The numbers that follow are not calculations or measurements: all are machine-learned estimates of what the specified method would give. Some random noise has been added.

According to ML-HSE06, the pair binding strength (energy by which the neutral pair lies below its separate neutral constituents) for a defect pair in BAs with P substituting for As next to a single S atom replacing As equals 1.1 eV.
For the pair binding energy of the nearest-neighbour pair of Se occupying one O site and Sr on the La sublattice in hexagonal La2O3 (remark: all defects neutral), ML-HSE06 yields about 0.9 eV.
The ML-HSE06 data give the binding energy (drop in energy from two distant neutral defects to one neutral pair) for AlN with one Zr atom in an interstitial position sitting right next to an interstitial Ru atom as 1.3 eV.
For a system consisting of the Ag-on-Si substitution with Fe at a site normally held by Si as its nearest neighbour in hafnon, HfSiO4, the ML-HSE06 pair binding energy (neutral charge states, negative if unbound) is 1.0 eV.
If you need the pair binding energy (neutral charge states, negative if unbound) for the nearest-neighbour pair of an extra Sc atom between lattice sites and the Cl_i defect in 3C-SiC, ML-HSE06 gives 2.2 eV.
Within ML-HSE06, the neutral binding energy (referenced to the two isolated neutral defects, positive if pairing is favoured) for F on the O sublattice with Mo occupying one Ti site as its nearest neighbour in rutile TiO2 comes to about 2.2 eV.
When a complex of P at a site normally held by Be and a single Bi atom replacing O at nearest-neighbour separation in wurtzite BeO is treated with ML-HSE06, the pair dissociation energy (energy needed to split the neutral pair into isolated neutral defects) is 3.7 eV.
